| Crystal | Symmetry | Method | Maximum piezoelectric strain constant in shear [pC/N] |
|---|---|---|---|
| Ca₄Si₅Ge₅As₁₆ | Cc | ML-DFT (r2SCAN) | 17 |